These calculated values have been blurred a little, so none is exact

crystal	symmetry	case	functional	remark	result
Al2O3	C2/m	W migration by the interstitial mechanism, θ-phase, charge +2, unpaired electrons: 2	approximate r2SCAN meta-GGA	-	migration barrier along [0 1 0] 1.09 eV
ferroelectric orthorhombic HfO2	-	complex formed by a tantalum-for-hafnium substitution and a nitrogen-for-oxygen substitution	approximate HSE06 hybrid DFT	some electrons of N_O–Ta_Hf(-3) may be the host's own	binding energy E_b (positive means attraction) for (N(O)-Ta(Hf))[3-] from N(O)[-] + Ta(Hf)[2-] 0.01 eV